Values estimated by a neural network (not calculations):

Calculations on Bi6WO12 (space group R-3) with ML-r²SCAN yield an effective hole mass of 1.40 m_0. Calculations on 1L WSSe (S side down)/Co (0001) with ML-r2SCAN+rVV10 yield an ideal work of separation (unrelaxed) of 1.12 J/m². With ML-r2SCAN+rVV10, we obtain for amorphous aluminum hafnium lanthanum oxynitride (Al0.77Hf0.14La0.09O0.818N0.501) (remark: a learned potential made the glass) a density (d) of 4.68 g cm⁻³. Calculations on Sr2MgMn (space group Fm-3m) with ML-r²SCAN yield an estimated VBM–CBM gap of 0.00 eV. Calculations on RhPd2Zn (space group Fm-3m) with ML-r²SCAN yield an estimated VBM–CBM gap of 0.00 eV. With ML-r²SCAN, we obtain for the Fe3Ag/Al2O3 interface (remark: a learned potential made the glass) a work of separation W_sep without relaxation of 0.75 J/m². Calculations on BaMn(PO4)2 (space group P-3) with ML-r²SCAN yield an enthalpy of formation of -2.60 eV per atom. With ML-r2SCAN with HSE06 band edges, we obtain for silicon-site niobium in Si5O(PO4)6 (space group R-3) (remark: further charges may be stable) a transition level ε(0/-) measured from the VBM of 5.61 eV. With ML-r²SCAN, we obtain for Hf9Sn8Ge3S32(101) (space group C2) a surface energy σ of 0.32 J/m². With ML-RPBE, we obtain for BaPd2In2(103) (space group I4/mmm) a ΔE_H (RPBE) of -0.03 eV. With ML-HSE, we obtain for Cs2Rb3Li4Y3H18 (space group Fm-3m) an estimated VBM–CBM gap of 3.36 eV. Calculations on a dilute W solute in Sc (space group Im-3m) with ML-r²SCAN yield an enthalpy of solution from the pure element of 1.15 eV.